Estimates, from a fitted model

Columns: ML-estimated thermal conductivity [W/(m K)]; ML-estimated bulk modulus [GPa]; ML-estimated hardness [GPa]; ML-estimated mean atomic volume [Å^3]; ML-estimated energy of formation [eV per atom]
LiCaP: 5.1, 51, 4.5, 19.46, -1.19
Ag₅RbTe₃: 0.193, 34.6, 0.61, 26.7, -0.34
AlIn4As5: 6.8, 62, 4.2, 26.6, -0.36
Cr0.93Nb0.07O2: 8.1, 221, 14, 9.68, -2.20
cubic CuBr₀.₉₄I₀.₀₆ (F4̄3m, No. 216): 0.92, 37.6, 0.62, 23.8, -0.52
GeSeS: 3.22, 17.9, 1.4, 26.3, -0.40
Rb₃Bi₂I₆Cl₃: 0.236, 13.6, 0.52, 40.8, -1.15
MnSeO₂: 3.43, 69, 3.5, 14.86, -1.38
ordered Hf₀.₂₅Ti₀.₇₅O₂: 3.07, 178, 9, 10.82, -3.39
C2 Be2Ge2As3P: 20.3, 80, 9, 18.96, -0.24
rhombohedral Sc₀.₉Yb₀.₁FeO₃ (R3̄c, No. 167): 6.2, 187, 9, 10.75, -2.80
HfV₂S₇: 2.35, 31.5, 2.7, 20.3, -1.11
MoN₂: 56, 333, 24, 9.72, -0.25
Ta₂C₀.₉₁₀₈Ge₀.₀₀₉₂: 45.4, 270, 10, 13.82, -0.67
Zr3B4: 52, 200, 22, 11.99, -0.95
Cs6Co2Te5: 0.60, 13.7, 0.9, 44.7, -0.94
LiY₀.₄₈Lu₀.₅₂F₄: 4.16, 85, 2.6, 11.79, -4.04
rhombohedral Sc₀.₉₅Ho₀.₀₅BO₃ (R3̄c, No. 167): 16.4, 162, 7.9, 10.22, -3.37
Zr₀.₆₇₂Hf₀.₄₄₈Fe₀.₉₈Sn₀.₉: 4.90, 129, 6.9, 17.80, -0.47
Sn(Co₃S₄)₂: 3.11, 86, 4.7, 16.04, -0.53
ordered Mg₂Si₀.₂₅Ge₀.₇₅: 3.90, 54, 5.3, 21.6, -0.33
SrMg(GeO₃)₂: 3.83, 99, 7.2, 12.48, -2.59
Cr₄Se₃: 1.97, 68, 3.0, 16.83, -0.51